# Output of a DFT surrogate for possibly hypothetical materials (not calculations)

We ran ML-r2SCAN with HSE06 band edges on As on S's site in Si3S4 (P6222) (remark: further charges may be stable) and found that its ε(0/-1) − Ev is 1.3 eV. When the ZrC (100)–1L-PdSe₂ interface is calculated with ML-r2SCAN+rVV10 with HSE06 band edges (remark: this method failed a lab check), the barrier height ΦBn is 0.9 eV.